Values estimated by a neural network for materials that may not exist (not calculations).

| crystal | space group | case | theory | remark | result |
|---|---|---|---|---|---|
| CaBe12Pt6 | Pmm2, no. 25 | - | ML-DFT-r2SCAN | - | interband ε_2 at 0.5 eV 63 |
| ordered Rb2Hf0.75Ti0.25Sc2Se6 | C2/m, no. 12 | - | ML-r2SCAN with spin–orbit coupling | - | conduction-electron spin splitting 0.0 meV |
| Ba4SiRu2O10 | R-3c, no. 167 | (11-20) surface plane | ML-DFT-r2SCAN | - | isotropic part of the surface stress tensor (positive for tension) 0.62 N/m |
| LiMg2Fe3O4(LaO3)2 | Pbam | - | ML-r2SCAN+U | - | maximum local magnetic moment 3.89 μB |
| Pb (001)/PdCoO2 (01−12) stack | - | - | ML-r2SCAN+rVV10 | - | interlayer distance at the interface 1.86 Å |
| TlBiO2 | C2/c | at 300 K | ML-r2SCAN+rVV10 | - | κ_L at 100 nm grain size 1.59 W/(m K) |
| Mg3CuTe4 | P-43m | interstitial Te, in the growth that favours it most | ML-r2SCAN+rVV10 with HSE06 band edges | further charges may be stable | formation energy (charge 0, Fermi level at VBM) 1.43 eV |
| Ti3H3Se7O3 | P-1, no. 2 | - | ML-r2SCAN+rVV10 | - | mass density 4.21 g/cm^3 |